## Sr$_4$Pd$_3$ (Pnma), (011) surface
an ML model of the study of adsorption in HSE06 (starting from r2SCAN's structures) results
hydrogen adsorption energy calculated with the HSE06 hybrid functional: -0.55 eV

## UZr$_3$C$_4$ (I4$_1$32), (100) surface
an ML model of the study of adsorption in HSE06+D4 (starting from r2SCAN+rVV10's structures) results
energy change on hydrogen adsorption using the HSE06 hybrid functional with Grimme's D4 dispersion: -0.67 eV

## HoTiGe (P4/nmm), (111) surface
an ML model of the study of adsorption in HSE06 (starting from r2SCAN's structures) results
hydrogen adsorption energy calculated with the HSE06 hybrid functional: -1.26 eV

## TaFeBW (P-6m2), (11-22) surface
an ML model of the study of adsorption in HSE06 (starting from r2SCAN's structures) results
hydrogen adsorption energy calculated with the HSE06 hybrid functional: -1.15 eV

## Nd$_5$NTe$_4$ (C2/m), (31$\bar{2}$) surface
ML-RPBE results
RPBE ΔE$_{ads}$(*H): -0.54 eV

## CuV$_3$Se$_4$ (P$\bar{1}$), (001) surface
ML-RPBE results
COOH adsorption energy (RPBE): -0.06 eV

## CaSn(LaO$_3$)$_2$ (R$\bar{3}$), (10$\bar{1}$4) surface
an ML model of the study of adsorption in HSE06 (starting from r2SCAN+rVV10's structures) results
sulfur adsorption energy calculated with the HSE06 hybrid functional: -0.09 eV

## MoC (P$\bar{6}$m2), (10$\bar{1}$0) surface
ML-RPBE results
RPBE ΔE$_{ads}$(*H): -1.27 eV

## Zr$_2$Mn$_{15}$Cu$_4$Sn$_9$ (I4/mmm), (103) surface
ML-RPBE results
RPBE ΔE$_{ads}$(*H): -0.58 eV

## NbCo$_3$ (I4/mmm), (112) surface
ML-DFT-r2SCAN results
F adsorption energy (r2SCAN): -1.58 eV

## LaYNb$_8$S$_{16}$ (Pmn2$_1$), (010) surface
ML-DFT-r2SCAN results
DFT-r2SCAN OH adsorption energy: -1.47 eV

## Ru$_2$ZnGe (P4$_2$/n), (201) surface
ML-RPBE results
CO adsorption energy (RPBE): -2.05 eV